Estimates, from a fitted model

Columns: ML-estimated bulk modulus [gigapascals]; ML-estimated formation enthalpy [eV/atom]; ML-estimated thermal conductivity [W m⁻¹ K⁻¹]; ML-estimated Debye θ [K]; ML-estimated highest phonon frequency [cm⁻¹]
MgHgFe | 73 -0.07 13.9 236 270
HoO2 | 178 -3.4 5.2 422 790
As12O (R-3m) | 35.8 -0.08 2.29 228 520
In0.8Fe1.58Co4.74W0.88 | 194 -0.02 13.0 365 300
Zn4P3 | 73 -0.34 3.45 344 360
Eu0.75Hg0.25Pd3B0.32 | 138 -0.59 20.6 234 320
V2B | 237 -0.60 59 788 680
La2In8Co | 62 -0.42 30.0 216 180
Ce5Te7 (C2/m) | 50 -1.7 0.91 186 150
NdLiGe | 61 -0.75 2.38 321 310
CePt4.97Co0.03 | 192 -0.63 21.2 262 220
CaTi0.94Zr0.06O3 | 172 -3.5 3.34 630 800
Ni0.19Mg0.81Bi2O4 | 72 -1.6 1.47 288 690
YMnGa | 73 -0.47 3.95 321 240
Ba2MnSe2Zn2O2 | 61 -1.9 1.53 220 460
Bi2Mo2O7 | 143 -1.7 2.29 374 710
MoGe0.147Si0.833 | 220 -0.39 13.1 543 470
Fe4Nb2Se9 | 36.9 -0.62 2.06 215 300
Cs2CuH4 | 11.4 -0.21 1.17 151 1800
PdRhTe4 | 64 -0.35 17.5 207 210
Mn4V2O9 | 115 -2.3 2.88 453 840
ZrW3O8 | 231 -2.5 6.0 461 800
Bi0.57Sb1.43Te3 | 38.7 -0.13 1.18 166 160
Pt0.88V0.12 | 270 -0.17 29.4 267 200
NH4As4O6Cl | 25.0 -1.0 1.42 270 2000
PrMn2Ge2PO10 | 116 -2.5 2.20 450 1000
Al0.88Sn0.12 | 72 -0.01 103 349 300
Mg0.0356Zn0.8544Si2 | 82 -0.01 6.1 456 440
Na2ReI6 | 14.0 -0.67 0.59 110 210
KH2OF | 21.4 -1.8 1.78 321 2600
orthorhombic Al0.45Fe0.55O2H (Pmn21) | 163 -1.9 6.4 723 1900
Au0.2Pd0.8Te2 | 63 -0.26 13.0 205 180